compound  space group  system  theory  remark  result
Mo(110)/Ti-terminated 211 MAX-structured Ti<sub>2</sub>AlC(0001) stack  -  -  ML-r²SCAN+rVV10  this method failed a lab check  work of separation 5.2 J/m²
La2BN3  P21/c  neutral N vacancy, N-rich  ML-r2SCAN  -  formation energy 3.3 eV
ScTaO<sub>4</sub>(010) [P2/c] on top of BaSnO<sub>3</sub>(100) [Pm-3m]  -  -  ML-r²SCAN+rVV10 with HSE06 band edges  -  valence offset (film less substrate) -0.6 eV
orthorhombic SrCaMgAs<sub>2</sub>  Cmc2<sub>1</sub>, No. 36  point defect V<sub>Ca</sub><sup>×</sup>, at the Ca-rich extreme  ML-r²SCAN+rVV10  -  formation energy 4.4 eV
cubic Zr<sub>4</sub>BP<sub>3</sub>  Pm-3m, No. 221  (110)-oriented surface  an ML model of the study of adsorption in HSE06+D4 (starting from r²SCAN's structures)  -  adsorption energy of CO by HSE06+D4 -1.8 eV
a-Al<sub>18.9</sub>La<sub>13.4</sub>Y<sub>4.3</sub>Si<sub>2.8</sub>O<sub>60.6</sub>  -  -  ML-r²SCAN with HSE06's shift  a learned potential made the glass; this method failed a lab check  predicted Tauc gap 5.9 eV
amorphous Ir43La42Ta15 oxide  -  -  ML-r²SCAN+rVV10  a learned potential made the glass  formation energy -2.7 eV/atom
Ba4InAl3  Pmm2  -  ML-r2SCAN  -  bulk modulus 22 GPa